Estimated by a model fitted to DFT

The (Nᵢ–Sn_Ti) defect complex in antiferrodistortive strontium titanate was studied in surrogate HSE06, where its binding energy of the complex (isolated defects minus complex) for neutral defects equals -0.12 eV.

The (V_O–F_O) defect complex in magnesium oxide was studied in estimated HSE06, where its binding energy of the complex (isolated defects minus complex) for F_O⁺¹ + V_O⁰ + e⁻ → (F_O–V_O)⁰ equals 0.16 eV.

Diffusion of interstitial platinum in fluorite-type calcium fluoride (charge state +2) was studied in ML-predicted HSE06, where its migration barrier equals 2.11 eV.

The (Cᵢ–W_Ga) defect complex in CuAu-I ordered In₀.₅Ga₀.₅As (space group P-4m2) (ordered arrangement of the alloy atoms) was studied in surrogate HSE06, where its binding energy of the complex (isolated defects minus complex) for EF at the VBM equals -0.19 eV.

Within surrogate HSE06, the (Mo_Hf–Mg_Hf) defect complex in monoclinic hafnium oxide (space group P2₁/c) (remark: shallow levels aren't counted) is found to have an E(0/-1) - E_VBM of 3.09 eV.

Within surrogate HSE06, the (Niᵢ–Lu_In) defect complex in cubic indium oxide is found to have a binding energy of the complex (isolated defects minus complex) for neutral defects of 0.09 eV.

A complex of vanadium in an interstitial position and gallium-site zinc in gallium nitride was studied in ML-predicted HSE06, where its binding energy of the complex (isolated defects minus complex) for EF at the CBM equals 0.71 eV.

The (Sc_Zn–I_O) defect complex in zinc oxide was studied in ML-HSE06, where its binding energy of the complex (isolated defects minus complex) for neutral defects equals -0.56 eV.